tetragonal K3Nb(O2)4 [No. 121] was studied in ML-r²SCAN, where its hole density-of-states effective mass equals 7.3 m₀. trigonal Fr3Y(PO4)2 [No. 164] was studied in ML-r²SCAN, where its hole density-of-states effective mass equals 13.9 m₀. triclinic LiCu7Ga8O16 [No. 1] was studied in ML-r²SCAN, where its hole density-of-states effective mass equals 10.5 m₀. triclinic MgCoO(AsO4) [No. 2] was studied in ML-r2SCAN+U, where its hole density-of-states effective mass equals 7.3 m₀. orthorhombic K2MgCuCl5 [No. 36] was studied in ML-r2SCAN+rVV10, where its hole density-of-states effective mass equals 9.1 m₀. Within ML-r²SCAN, Sr3In2N4 [C2/c] is found to have a hole density-of-states effective mass of 1.52 m₀. Within ML-r²SCAN, rhombohedral Cs2SiTe3O12 [No. 166] is found to have a hole density-of-states effective mass of 7.4 m₀. Within ML-r²SCAN, rhombohedral Ba3ZnSiO6 [No. 167] is found to have a hole density-of-states effective mass of 7.7 m₀. Ti2Pd2AlAs [I-42d] was studied in ML-r²SCAN, where its hole density-of-states effective mass equals 7.5 m₀. Within ML-r²SCAN, monoclinic RbPaHfO5 [No. 15] is found to have a hole density-of-states effective mass of 3.60 m₀. orthorhombic Zr2O(AsO4)2 [No. 64] was studied in ML-r²SCAN, where its hole density-of-states effective mass equals 6.8 m₀. Within ML-r2SCAN+rVV10, triclinic C14H32Zr2O8As2 [No. 2] is found to have a hole density-of-states effective mass of 9.5 m₀. monoclinic C2I4 [No. 14] was studied in ML-r2SCAN+rVV10, where its hole density-of-states effective mass equals 4.2 m₀. Within ML-r2SCAN+U, tetragonal AgZnCoF6 [No. 102] is found to have a hole density-of-states effective mass of 11.3 m₀. CsAlGeO3 [P21/m] was studied in ML-r²SCAN, where its hole density-of-states effective mass equals 4.4 m₀. tetragonal SrSiSe4 [No. 112] was studied in ML-r2SCAN+rVV10, where its hole density-of-states effective mass equals 2.26 m₀. Within ML-r2SCAN+rVV10, monoclinic C15H18O3S [No. 4] is found to have a hole density-of-states effective mass of 9.9 m₀. monoclinic C8H10N4OS2 [No. 4] was studied in ML-r2SCAN+rVV10, where its hole density-of-states effective mass equals 8.0 m₀. Within ML-r2SCAN+rVV10, Ba4CaPb4S9 [P-1] is found to have a hole density-of-states effective mass of 1.28 m₀. Within ML-r2SCAN+rVV10, triclinic N14H10S5 [No. 2] is found to have a hole density-of-states effective mass of 8.9 m₀. triclinic Sr3AcMgAlO7 [No. 2] was studied in ML-r2SCAN+rVV10, where its hole density-of-states effective mass equals 5.0 m₀. monoclinic YWF7 [No. 14] was studied in ML-r2SCAN+U, where its hole density-of-states effective mass equals 15.9 m₀. NaP5 [Pna21] was studied in ML-r²SCAN, where its hole density-of-states effective mass equals 2.81 m₀. orthorhombic BaAg2ZrTe4 [No. 38] was studied in ML-r²SCAN, where its hole density-of-states effective mass equals 0.65 m₀.